Machine-learning estimates, not calculations

estimated HSE06 hybrid DFT run on ferroelectric orthorhombic hafnia, H-Re pair (H_i–Re_Hf) (remark: shallow levels aren't counted) finished: (2-/3-) CTL above the VBM = 5.1 eV
surrogate HSE06 hybrid DFT run on diamond cubic Si (Fd-3m), B on Si's site next to interstitial vanadium (V, which isn't a vacancy) finished: pair binding energy (isolated defects minus complex) for B_Si^1- + vanadium_i^2+ → (B_Si–vanadium_i)^1+ = 0.96 eV
ML-estimated HSE06 hybrid DFT run on bixbyite yttria, diffusion of O-site Cl via O vacancies, +3 charge state finished: migration barrier = 1.67 eV
estimated HSE06 hybrid DFT run on quartz-type germania, Zr-F pair (Zr_Ge–F_O) finished: pair binding energy (isolated defects minus complex) for F_O^1+ + Zr_Ge^0 → (F_O–Zr_Ge)^1+ = 0.6 eV
ML-estimated HSE06 hybrid DFT run on diamond-cubic germanium, diffusion of Ge-site Y via Ge vacancies, -2 charge state finished: migration barrier = 1.85 eV
ML-r2SCAN meta-GGA run on rock-salt titanium carbide, diffusion of C-site W via C vacancies finished: migration barrier = 4.32 eV
ML-estimated r2SCAN meta-GGA run on zinc-blende ZnSe, diffusion of Zn-site Be via Zn vacancies, -2 charge state finished: migration barrier = 1.58 eV
ML-estimated r2SCAN meta-GGA run on ZrSiO4 (I41/amd), Ge migration by the interstitial mechanism, zircon-type, charge 0 finished: migration barrier = 0.44 eV